Estimates for ideal, clean interfaces

| crystal | theory | remark | work of separation W$_{sep}$ [J/m2] |
|---|---|---|---|
| rhombohedral Ni$_{3}$Se$_{2}$(01-12) on NaTl-type LiGa(110) | ML-estimated r2SCAN+rVV10 | - | 1.6 |
| cubic ScF$_{3}$(110) on half-Heusler ThNiSn(110) | ML-estimated r2SCAN+rVV10 | - | 1.1 |
| cubic Fe$_{3}$O$_{4}$(100) on cubic NaBr(100) | ML-estimated r2SCAN+rVV10 | this method failed a lab check: work of separation | 0.6 |
| thortveitite-type In$_{2}$Si$_{2}$O$_{7}$(010) on cubic NaF(100) | ML-estimated r2SCAN+rVV10 | - | 0.9 |
| orthorhombic Nb$_{2}$C(100) on rhombohedral B$_{6}$P(0001) | ML-estimated r2SCAN+rVV10 | this method failed a lab check: work of separation | 4.1 |
| body-centered tetragonal In(101) on stannite Ag$_{2}$ZnSnS$_{4}$(103) | ML-estimated r2SCAN+rVV10 | this method failed a lab check: work of separation | 0.9 |
| Mn5Si3-type Y$_{5}$Si$_{3}$(0001) on cubic InP(111)A | ML-estimated r2SCAN+rVV10 | this method failed a lab check: work of separation | 2.4 |
| Pt(111) deposited on corundum-type Ga$_{2}$O$_{3}$(11−20) | ML-estimated r2SCAN+rVV10 | this method failed a lab check: a work of adhesion's change between two substrates | 1.6 |